Surrogate-model predictions

## Fm-3m Li3Sb(110) on I-42d ZnSnP2(110)
ML-predicted r2SCAN+rVV10 results
separation work: 1.18 J m⁻²

## Pm-3m HoTl(110) on P63/mmc Co(10-10)
ML-predicted r2SCAN+rVV10 results
separation work: 3.12 J m⁻²